Properties predicted by machine learning for materials that may not exist

LiSc<sub>4</sub>AlSe<sub>8</sub> (space group F-43m, no. 216) | ML-r²SCANh | predicted bandgap energy: 1.5 eV
(010) CaZnF<sub>4</sub> surface (space group Cmc2<sub>1</sub>, no. 36), from the bulk band edges | ML-hybrid DFT (HSE06) | valence band maximum below the vacuum level: 9.3 eV
Gd(OH)S (space group Cm, no. 8) | ML-DFT (r2SCAN) | predicted bandgap energy: 3.1 eV
Sc6CoGa5 (space group Cmmm), (151) surface | ML-DFT (r2SCAN) | work function φ: 3.8 eV
SiAs<sub>2</sub>S<sub>5</sub> (space group P2<sub>1</sub>2<sub>1</sub>2<sub>1</sub>, no. 19) | ML-r²SCAN+rVV10 (remark: without LO-TO splitting) | maximum zone-center phonon frequency (no LO-TO splitting): 575 cm^-1
Pa<sub>2</sub>GeW (space group Amm2, no. 38) | ML-DFT-PBEsol | G-modulus: 48 GPa
As<sub>2</sub>S<sub>5</sub> (space group Fdd2, no. 43), at 300 kelvin | ML-r²SCAN+rVV10 | isotope-pure lattice thermal conductivity (LTC): 0.6 W/m-K
NpPd2Si2 (space group P-3m1) | ML-DFT (r2SCAN) | bulk elastic modulus: 128 GPa
Ag5Ge (space group Cmmm) | ML-DFT (r2SCAN) | plasma frequency ω<sub>p</sub>: 6.8 eV
(0001) Hf<sub>3</sub>Ta<sub>2</sub>N<sub>6</sub> surface (space group P-3m1, no. 164) | ML-DFT (r2SCAN) | ΔE_CO* (r2SCAN): -0.7 eV
Na<sub>0.5</sub>Ag<sub>0.5</sub>NbO<sub>3</sub>/Ba<sub>0.5</sub>Sr<sub>0.5</sub>TiO<sub>3</sub> heterostructure, strained to SrTiO<sub>3</sub> (001) | an ML model of a dielectric-dependent hybrid with spin–orbit coupling (remark: this method failed a lab check) | valence band lineup (Na<sub>0.5</sub>Ag<sub>0.5</sub>NbO<sub>3</sub> measured from Ba<sub>0.5</sub>Sr<sub>0.5</sub>TiO<sub>3</sub>): 0.4 eV
Mg<sub>3</sub>HgBe<sub>8</sub>Te<sub>12</sub> (space group P1, no. 1) | ML-HSEsol | predicted bandgap energy: 2.6 eV
(10-11) K<sub>2</sub>LiTe surface (space group P6/mmm, no. 191) | ML-DFT (r2SCAN) | E<sub>surf</sub>: 0.2 J m⁻²
body-centered cubic Ta, single aluminum impurity atom | ML-DFT (r2SCAN) | dissolution energy from the elemental solute: -0.4 eV
single-layer BiOBr/TiTe<sub>2</sub> interface | ML-r²SCAN+rVV10 with HSE06 band edges (remark: this method failed a lab check) | n-type Schottky barrier: 0.1 eV
HfTiO<sub>4</sub> (space group P1, no. 1), vacancy on the oxygen sublattice (V<sub>O</sub>) | ML-DD-RSH-CAM (remark: further charges may be stable) | (+/0) defect level above the top of the valence band: 4.8 eV
single-layer α-In<sub>2</sub>Se<sub>3</sub> (octahedral In down)/Pd (111) interface | ML-r²SCAN+rVV10 with HSE06 band edges (remark: this method failed a lab check) | n-type Schottky barrier: -0.2 eV
amorphous Al73Ta20Fe7 | ML-DFT (r2SCAN) (remark: a learned potential made the glass) | ρ: 6.4 g/cm3
β-AlScO<sub>3</sub>/β-(In<sub>0.125</sub>Ga<sub>0.875</sub>)<sub>2</sub>O<sub>3</sub> heterostructure, strained to β-Al<sub>0.5</sub>In<sub>0.5</sub>GaO<sub>3</sub> (001) | an ML model of a dielectric-dependent hybrid with spin–orbit coupling (remark: this method failed a lab check) | conduction band lineup (β-In<sub>0.25</sub>Ga<sub>1.75</sub>O<sub>3</sub> measured from β-AlScO<sub>3</sub>): -1.8 eV
BaPbP<sub>2</sub>O<sub>7</sub> (space group Pnma, no. 62) | ML-hybrid DFT (HSE06) | predicted bandgap energy: 5.9 eV
crystalline MoOsC<sub>2</sub>/amorphous HfO<sub>2</sub> gate stack, with 2 interfacial O atoms per nm² | ML-DFT (r2SCAN) (remark: a learned potential made the glass) | work of separation W<sub>sep</sub> without relaxation: 2.6 J m⁻²
Fr<sub>2</sub>Th<sub>3</sub>Al<sub>2</sub>Tc<sub>6</sub>O<sub>22</sub> (space group Pnma, no. 62) | ML-hybrid DFT (HSE06) | predicted bandgap energy: 2.7 eV
BaLaMgRuO6 (space group I-4) | ML-r²SCAN+rVV10 | electron band mass: 2.2 m₀
BaHgSe (space group P4/nmm) | ML-DFT (r2SCAN) | r2SCAN high-frequency relative permittivity: 9
BeCu/Ge (001) contact | ML-r²SCAN with HSE06 band edges (remark: this method failed a lab check) | n-type Schottky barrier: 0.6 eV
Ag2CdSnSe4 (space group I-42m), Cd vacancy, in the growth that favours it most | ML-r²SCAN+rVV10 with HSE06 band edges (remark: further charges may be stable) | formation energy for E<sub>F</sub> in the middle of the band gap: 1.3 eV
CsLu<sub>2</sub>Ag<sub>3</sub>Se<sub>5</sub> (space group Cmcm, no. 63) | ML-DFT (r2SCAN) | electron band mass: 0.27 m₀
largely disordered Pt3Sr on amorphous HfO2 with 4.5 O/nm² between them | ML-DFT (r2SCAN) (remark: a learned potential made the glass; this method failed a lab check) | effective metal work function: 5.0 eV
(1-10) Ba<sub>10</sub>MoAs<sub>14</sub>O<sub>3</sub>SI<sub>2</sub> surface (space group P1, no. 1) | ML-r²SCAN+rVV10 | E<sub>surf</sub>: 0.4 J m⁻²
NiOsCoTe<sub>2</sub> (space group P2<sub>1</sub>/m, no. 11) | ML-r²SCAN+rVV10 | bulk elastic modulus: 59 GPa
(01-11) Y<sub>3</sub>U<sub>3</sub>Nb<sub>2</sub>C<sub>8</sub> surface (space group P3, no. 143) | ML-DFT (r2SCAN) | E<sub>surf</sub>: 1.6 J m⁻²
(001) Cs<sub>3</sub>RbAu<sub>6</sub>S<sub>5</sub> surface (space group P-4b2, no. 117) | ML-r²SCAN+rVV10 | E<sub>surf</sub>: 0.3 J m⁻²